Ca₃NaO₆Sb in R3̄c, No. 167
functional: ML-r²SCAN shifted to the HSE06 gap
absorption coefficient at 589 nm from direct transitions: 0.0 per μm